# ML estimates for materials that may not exist

crystal & space group & case & theory & CBM depth below vacuum [eV] \\
\hline
Mg3BN3 & P4/mmm & (100) surface, from the bulk band edges & ML-DFT-r2SCAN & 2.5 \\
Sr₃NiO₄ (0001) & R3̄c, No. 167 & from the bulk band edges & ML-r2SCAN+U & 1.4 \\